Estimates, from a fitted model

# ML-estimated band gap energy [eV]; ML-estimated Debye temperature θ_D [kelvins]
Hg₃IClO₂ is 2.29, 120
Al₁.₁₃Ga₀.₈₇O₃ is 6.50, 760
Ga₃AsN₂ is 1.51, 480
LaYFe₂O₆ is 2.05, 490
LiAl₀.₉₅Ga₀.₀₅H₄ is 5.28, 450
K₂NbAgSe₄ is 2.15, 150
Sr2CdS3 [Pnma] is 3.09, 270
Rb₂BeSe₂ is 3.54, 170